A fitted model's guesses for materials that may not exist:

| compound | method | remark | static relative permittivity εr |
|---|---|---|---|
| amorphous hafnium tungsten aluminum oxynitride (W/(Hf+W+Al) = 0.08, Al/(Hf+W+Al) = 0.06, N/(N+O) = 0.59) | ML-r2SCAN meta-GGA | a learned potential made the glass | 24.7 |
| amorphous Al0.53Sr0.24Si0.23O1.495 | ML-r2SCAN meta-GGA | a learned potential made the glass | 8.2 |
| amorphous Zr0.45Hf0.42Ta0.13O2.065 | ML-r2SCAN meta-GGA | a learned potential made the glass | 21.4 |
| amorphous Ti0.6Y0.4O1.8 | ML-r2SCAN meta-GGA | a learned potential made the glass | 25.0 |
| amorphous Ge0.19Si0.28Se0.53 | ML-r2SCAN meta-GGA | a learned potential made the glass | 10.0 |
| amorphous Al89Sc11 oxide | ML-r2SCAN meta-GGA | a learned potential made the glass | 9.5 |
| amorphous Hf0.59Zr0.2Sr0.11Al0.1O1.84 | ML-r2SCAN meta-GGA | a learned potential made the glass | 18.0 |
| amorphous B0.73Si0.14Ca0.13O1.505 | ML-r2SCAN meta-GGA | a learned potential made the glass | 5.00 |
| amorphous Si0.48W0.32Nb0.2O2.42 | ML-r2SCAN meta-GGA | a learned potential made the glass | 7.42 |
| amorphous Si0.73Al0.15B0.12O1.865 | ML-r2SCAN meta-GGA | a learned potential made the glass | 4.05 |
| amorphous Zr50Hf35Al15 oxynitride with 53% N | ML-r2SCAN meta-GGA | a learned potential made the glass | 25.5 |
| amorphous Bi0.57Ta0.17Zn0.15W0.11O1.76 | ML-r2SCAN meta-GGA | a learned potential made the glass | 24.7 |
| amorphous B85Bi15 oxide | ML-r2SCAN meta-GGA | a learned potential made the glass | 6.24 |
| amorphous Ba67Zr33 oxide | ML-r2SCAN meta-GGA | a learned potential made the glass | 17.3 |
| amorphous Mg54Co46 oxide | ML-r2SCAN meta-GGA | a learned potential made the glass | 12.0 |
| amorphous Hf0.58Zr0.2Y0.13Ti0.09O1.935 | ML-r2SCAN meta-GGA | a learned potential made the glass | 20.8 |
| amorphous Hf0.78Te0.11Zr0.11O2 | ML-r2SCAN meta-GGA | a learned potential made the glass | 19.3 |
| amorphous Ge0.62Si0.38O2 | ML-r2SCAN meta-GGA | a learned potential made the glass | 4.82 |
| amorphous Zr51Si43P6 oxide | ML-r2SCAN meta-GGA | a learned potential made the glass | 10.8 |
| amorphous In0.76Ge0.2Hf0.04O1.62 | ML-r2SCAN meta-GGA | a learned potential made the glass | 15.0 |
| amorphous Ga0.17As0.45Se0.38 | ML-r2SCAN meta-GGA | a learned potential made the glass | 14.1 |
| amorphous Si0.55In0.45O1.775 | ML-r2SCAN meta-GGA | a learned potential made the glass | 8.5 |
| amorphous Ge0.17Sb0.13Te0.62Se0.08 | ML-r2SCAN meta-GGA | a learned potential made the glass | 31.4 |
| amorphous titanium magnesium barium oxynitride (Mg/(Ti+Mg+Ba) = 0.33, Ba/(Ti+Mg+Ba) = 0.19, N/(N+O) = 0.07) | ML-r2SCAN meta-GGA | a learned potential made the glass | 17.0 |